## Se₀.₄₁Sb₀.₃₅Lu₀.₂₄ glass
ML-r2SCAN+rVV10 results
remark: a learned potential made the glass
tensile modulus: 38.3 GPa

## WTl₆O₆(01-12) (space group R-3)
ML-r2SCAN results
surface formation energy: 0.15 J/m²

## InNbRh₂(114) (space group I4/mmm)
ML-r2SCAN results
surface formation energy: 1.93 J/m²

## FrSc(CO3)2 (space group C2/c), P on C's site
ML-r2SCAN with HSE06 band edges results
remark: further charges may be stable
(0/+1) CTL above the VBM: 3.43 eV

## monolayer ZrS₂/ZrTe₂ interface
ML-r2SCAN+rVV10 results
energy per unit area to separate the interface into unrelaxed slabs: 0.24 J/m²

## TiGe₂O₆ (space group C2/c), Al_Ti center
ML-DD-RSH-CAM results
remark: further charges may be stable
(-1/0) CTL above the VBM: 2.75 eV

## Th₂SrS₅ (space group P2₁/c)
ML-r2SCAN+rVV10 results
r2SCAN-BTE orientationally averaged lattice thermal conductivity at 300 K in the isotopically pure limit: 2.02 W m-1 K-1

## Sc₂VO₈As (space group I-4m2), one arsenic and one vanadium atom with their lattice sites swapped, charge: 0
ML-r2SCAN results
close anti-site pair energy: 0.17 eV

## BaY3CuSn8 (space group P-3m1)
ML-r2SCAN results
bulk modulus: 56 GPa

## osmium in molybdenum at 800 K
ML-r2SCAN results
intergranular segregation free energy: -0.87 eV

## Ba₂NdAl₃Si₆Ni₃ (space group P1)
ML-PBEsol results
E_f: -0.53 eV/atom

## Ba₂SbCsS₅ (space group P-1)
ML-r2SCAN results
G: 11.6 GPa